Surrogate-model predictions

Calculations on the O-on-As substitution next to the O_As substitutional defect in ZB GaAs with ML-estimated HSE06 yield an energy lowering upon pairing, O_As(+1) + O_As(+1) → O_As–O_As(+2) of 0.16 eV.

Calculations on Sb at a site normally held by B as a nearest neighbour of the Mg-on-B substitution in h-BN [P63/mmc] with surrogate HSE06 (remark: shallow levels aren't counted) yield a position of the +1/0 level above the VBM of 3.15 eV.

With ML-predicted r2SCAN, we obtain for the +1 state of Au interstitial in AlAs (zinc-blende) a migration barrier of 0.49 eV.

With surrogate HSE06, we obtain for substitutional germanium on the titanium sublattice beside carbon substituting for oxygen in rutile TiO2 [P42/mnm] (remark: shallow levels aren't counted) an energy of the +6/+4 transition above the valence band top of 1.99 eV.

With ML-estimated HSE06, we obtain for the As_N-W_Al complex in w-AlN a complex binding energy with E_F at the valence band's top of -1.44 eV.

With ML-predicted HSE06, we obtain for Sr occupying one Zr site and a single Co interstitial side by side in monoclinic ZrO2 a pair binding energy at total charge 0 of 1.15 eV.

Calculations on a single Hf atom replacing In with W substituting for In as its nearest neighbour in bixbyite In2O3 [Ia-3] with estimated HSE06 yield a stabilization energy of the pair in Hf_In(+1) + W_In(+3) → Hf_In–W_In(+4) of -0.91 eV.

With surrogate HSE06, we obtain for As on O's site next to Ba on Hf's site in monoclinic HfO2 (remark: shallow levels aren't counted) a thermodynamic charge transition level (+1/-1) from the valence band of 2.72 eV.

With ML-predicted r2SCAN, we obtain for As migration by the interstitial mechanism in GeO2 [P3121] (α-quartz, charge +1) a migration barrier of 0.87 eV.

With ML-estimated HSE06, we obtain for an I_Si substitution paired with Nb replacing a Ge atom in SiGe, ordered as zinc blende (the real alloy is random) an energy gain upon I_Si(+1) + Nb_Ge(+1) → I_Si–Nb_Ge(+2) of 0.86 eV.

Calculations on the 1NN complex of the Cr interstitial with one Sc atom in place of a host Ga atom in wurtzite GaN with estimated HSE06 yield a fixed-charge binding energy for Sc_Ga(0) + Cr_i(0) → Sc_Ga–Cr_i(0) of 0.41 eV.

With estimated HSE06, we obtain for B substituting for Zn next to F substituting for O in InGaZnO4 [P2/m] (an ordered alloy) a binding energy (positive if they attract) (between neutral defects) of 0.02 eV.

With ML-estimated HSE06, we obtain for the 1NN complex of a single C atom replacing Ga with the Zn_Ga substitutional defect in β-Ga2O3 (remark: shallow levels aren't counted) a +2/+1 charge-state transition energy above the VBM of 0.47 eV.

Calculations on a Br atom occupying a N site next to substitutional Y on the Si sublattice in β-Si3N4 with ML-predicted HSE06 yield a binding energy (attraction positive) for Br_N(-2) + Y_Si(-1) → Br_N–Y_Si(-3) of -0.32 eV.

With ML-estimated r2SCAN, we obtain for the 0 state of Mo interstitial in zinc-blende InP a hopping barrier for long-range diffusion of 0.97 eV.

Calculations on Zn occupying one Hf site adjacent to W on the Hf sublattice in HfZrO4 [Pc] (an ordered alloy) with ML-predicted HSE06 (remark: shallow levels aren't counted) yield a -3/-5 level below the conduction band minimum of 0.34 eV.